Machine-learning estimates, not calculations

crystal, symmetry, system, theory, remark, result
4H-SiC, -, one C atom in place of a host Si atom adjacent to one Cu atom in place of a host C atom, ML-predicted HSE06, shallow levels aren't counted, -2/-3 thermodynamic level (from VBM) 3.05 eV
HfZrO4, Pc, "W at a Hf site beside Li on the Hf site, an ordered alloy", ML-estimated HSE06, -, "energy lowering upon pairing, Li_Hf(-3) + W_Hf(0) → Li_Hf–W_Hf(-3) 0.13 eV"
rutile TiO2, P42/mnm, Br on O's site next to interstitial H, ML-HSE06, -, binding energy (positive if they attract) (Fermi level at the host's own trapped hole's level) 0.01 eV
m-HfO2, -, V_Hf-O_i complex, ML-predicted HSE06, shallow levels aren't counted, transition level above valence band (-2/-4) 2.47 eV
zinc-blende GaP, -, Ga_i defect paired with Li at an interstitial site at nearest-neighbour distance, surrogate HSE06, shallow levels aren't counted, +4/+2 thermodynamic level below the CBM 2.06 eV
MgO, Fm-3m, one H atom in an interstitial position and an extra N atom between lattice sites on neighbouring sites, ML-HSE06, -, stabilization energy of the pair in H_i(+1) + N_i(+2) → H_i–N_i(+3) -0.44 eV
tetragonal SrTiO3, I4/mcm, Sb occupying one Sr site with interstitial Na as its nearest neighbour, ML-HSE06, shallow levels aren't counted, location of ε(+2/0) above the valence band edge 3.16 eV
Sc2O3, Ia-3, "Ag atom at an interstitial site carrying total charge +2, bixbyite", estimated HSE06, -, migration barrier 1.67 eV
β-Ga2O3, -, Mo occupying one Ga site paired with C on the O sublattice at nearest-neighbour distance, surrogate HSE06, shallow levels aren't counted, ε(+3/+2) − E_V 1.76 eV
fluorite-type calcium fluoride, -, "interstitial vanadium diffusion, net charge 0", ML-estimated hybrid DFT (HSE06), -, migration barrier 1.45 eV
bixbyite Y2O3, -, interstitial C beside an Y vacancy, surrogate HSE06, -, binding energy associated with v_Y(-3) + C_i(+4) → v_Y–C_i(+1) 5.6 eV
Y3Al5O12, -, "As substituting O and migrating via a O vacancy in charge state -1, garnet", surrogate r2SCAN, -, migration barrier 3.67 eV
ZB InP, -, nearest-neighbor pair of Y substituting for In and Mg in place of one In atom, estimated HSE06, -, equilibrium binding energy at the valence band's top 0 eV
sinoite (Si2N2O), -, nearest-neighbour pair of one Ba atom in place of a host Si atom and F substituting for N, ML-estimated HSE06, shallow levels aren't counted, charge transition level (-2/-4) below the conduction band minimum 0.24 eV
monoclinic ZrO2, -, nearest-neighbor pair of a Cu_i interstitial and a Ba_Zr substitution, ML-predicted HSE06, shallow levels aren't counted, transition level for 0/-1 relative to the VBM 2.72 eV
c-Si, -, H on Si's site next to a vacancy of Si, ML-estimated HSE06, -, binding energy (positive if they attract) (H_Si(-1) + v_Si(+1) → H_Si–v_Si(0)) 1.4 eV
bixbyite In2O3, Ia-3, vacancy on the O sublattice with substitutional Y on the In site as its nearest neighbour, surrogate HSE06, -, binding energy at E_F = the host's own trapped hole's level -0.14 eV
wurtzite GaN, P63mc, extra Cl atom between lattice sites paired with an interstitial Ga atom at nearest-neighbour distance, estimated HSE06, shallow levels aren't counted, transition level above valence band (+3/+2) 1.03 eV
hafnon (HfSiO4), -, nearest-neighbour configuration of Fe substituting for Hf and one N atom in place of a host O atom, ML-predicted HSE06, shallow levels aren't counted, transition level below conduction band (0/-1) 5.23 eV
cubic CdTe, -, C on the Cd sublattice next to the C_Te substitutional defect, ML-estimated HSE06, -, complex binding energy for total charge +2 0.94 eV
bulk 2H-MoS2, -, F_S substitution next to a P_Mo substitution, ML-estimated HSE06, shallow levels aren't counted, transition level above valence band (0/-1) 1.15 eV
α-quartz SiO2, P3221, Sc on Si's site next to Sc on Si's site, ML-predicted HSE06, shallow levels aren't counted, "+1/0 level, VBM-referenced 0.73 eV"
quartz-type GeO2, -, complex of a C_O substitution and a vacancy on the Ge site, ML-HSE06, -, fixed-charge binding energy for C_O(+3) + v_Ge(0) → C_O–v_Ge(+3) 8.78 eV
theta-Al2O3, C2/m, first-neighbour pair formed by Y occupying one Al site and substitutional Sn on the Al site, surrogate HSE06, -, binding energy for E_F pinned at the valence band's top -0.2 eV
hexagonal La2O3, P-3m1, S on O's site next to Sr on La's site, ML-HSE06, shallow levels aren't counted, energy of the +5/+3 transition above the valence band top 1.29 eV
zinc-blende GaAs, -, Zr at a site normally held by Ga paired with Mo substituting for Ga at nearest-neighbour distance, ML-predicted HSE06, -, neutral complex dissociation energy 0.62 eV
diamond-cubic Ge, -, Au on Ge's site next to interstitial H, ML-predicted HSE06, -, binding energy with pair and constituents neutral 1.47 eV
wurtzite AlN, -, single Fe atom replacing Al as a nearest neighbour of one Te atom in place of a host N atom, ML-predicted HSE06, shallow levels aren't counted, ε(+1/0) − E_V 2.65 eV
cubic diamond (C), -, Mg on C's site next to Te on C's site, ML-predicted HSE06, shallow levels aren't counted, transition level above valence band (+1/0) 2.47 eV
ZnSe, -, "Sr interstitial carrying total charge +2, zinc-blende", estimated r2SCAN, -, migration barrier 1.18 eV
bulk 2H-WS2, -, nearest-neighbor pair of a F_S substitution and substitutional B on the W sublattice, surrogate HSE06, -, binding energy (positive if they attract) (Fermi level at mid-gap) 1.86 eV
InGaZnO4, P2/m, "Be_Ga-Ge_Zn complex, an ordered alloy", ML-HSE06, -, binding energy at E_F = mid-gap 0.8 eV